Estimated by a model fitted to DFT

ML-estimated r2SCAN gives the +2 state of Mn in interstitial configuration in Hf0.5Zr0.5O2 in hafnia's polar orthorhombic form, with Hf and Zr in alternate (001) planes a long-range migration barrier of 2.18 eV. ML-r2SCAN predicts that the B_Y-V_Y pair with charge -3 in Y2O3 [Ia-3] (bixbyite) has a hopping barrier for long-range diffusion of 2.17 eV. ML-estimated r2SCAN gives Zn on C moving with a neighbouring V_C in TaC [Fm-3m] (rock-salt) a migration barrier of 3.98 eV. estimated HSE06 gives N on S moving with a neighbouring V_S with charge 0 in ZnS [F-43m] (zinc-blende) an activation energy for migration of 2.59 eV. ML-predicted HSE06 predicts that an interstitial F atom directly beside the B-on-Si substitution in 3C-SiC [F-43m] has a Fermi-level-dependent binding energy at the conduction band's bottom of -0.52 eV. surrogate HSE06 predicts that Nb substituting for Si adjacent to a single Li atom replacing Si in zircon, ZrSiO4 (remark: shallow levels aren't counted) has a thermodynamic charge transition level (+1/0) from the valence band of 1.23 eV. ML-predicted HSE06 predicts that a C atom at an interstitial site beside Be at a Ga site in β-Ga2O3 has a binding energy (attraction positive) for Be_Ga(-1) + C_i(+2) → Be_Ga–C_i(+1) of 2.04 eV. ML-estimated HSE06 predicts that the nearest-neighbour configuration of Zn occupying one Si site and Se at a site normally held by O in alpha-quartz SiO2 has a binding energy for E_F pinned at the valence band's top of 5.94 eV. surrogate HSE06 predicts that Sc on In's site next to interstitial Cr in bixbyite In2O3 has a binding energy (positive if they attract) (Fermi level at the conduction band's bottom) of 0.21 eV. ML-estimated HSE gives a pair made of the vanadium interstitial and the chlorine interstitial in diamond cubic elemental silicon [Fd-3m, cubic] (remark: shallow levels aren't counted) a (+/0) thermodynamic transition level below the conduction band edge of 0.41 eV. ML-estimated r2SCAN gives Ta migration by the vacancy mechanism in ZnTe [F-43m] (zinc-blende, on Zn's site, paired with a vacancy of Zn, charge +1) a rate-limiting migration barrier of 1.6 eV. ML-HSE06 gives a W vacancy beside a C_Se substitution in 2H-WSe2 a binding energy (positive if they attract) (C_Se(0) + v_W(-1) → C_Se–v_W(-1)) of 0.97 eV. estimated HSE06 gives Cu on the Hf sublattice directly beside one Fe atom in an interstitial position in monoclinic HfO2 [P21/c] a charge-conserving binding energy for Cu_Hf(-1) + Fe_i(+2) → Cu_Hf–Fe_i(+1) of 2.75 eV. ML-r2SCAN gives Re(i) in the +3 charge state in hafnon, HfSiO4 an activation energy for migration of 1.27 eV. surrogate HSE06 predicts that a complex of one Si atom in place of a host Al atom and Mg substituting for La at nearest-neighbour separation in rhombohedral LaAlO3 has a complex binding energy with E_F at the valence band's top of -0.04 eV. ML-estimated HSE06 gives a nearest-neighbor pair of a Mn atom at an interstitial site and a Sn atom occupying a Ge site in germanium a fixed-charge binding energy for Sn_Ge(0) + Mn_i(+2) → Sn_Ge–Mn_i(+2) of 0.07 eV.